Surrogate-model predictions

crystal	symmetry	case	method	remark	transition level above valence band (+8/+6) [eV]
monoclinic HfO<sub>2</sub>	P2<sub>1</sub>/c, monoclinic	complex formed by K at an interstitial site and P at the O position (K<sub>i</sub>–P<sub>O</sub>)	surrogate hybrid DFT (HSE06)	shallow levels aren't counted	0.99